Compound  Symmetry  Theory  Shear modulus [GPa]
SrSiO2(OH)2  Pm  ML-r²SCAN+rVV10  36.5
Ho₃InS₆  Cmc2₁, #36  ML-r²SCAN+rVV10  32.4
Hf2Ta3BTe2  C2/m  ML-DFT (r2SCAN)  69
Sr₅Cu₁₀Bi₃As₅Pd₂  P4/nmm, #129  ML-r²SCAN+rVV10  32.4
Sc₆Fe₂Au  Immm, #71  ML-DFT (r2SCAN)  30.1
Rb2HfSe3  Cmcm  ML-DFT (r2SCAN)  10.3
Ta₃Nb₂W₄  C2/m, #12  ML-DFT (r2SCAN)  77
ordered Sr₄Sb₂Se₀.₅Te₀.₅  I4̄, #82  ML-r²SCAN+rVV10  22.3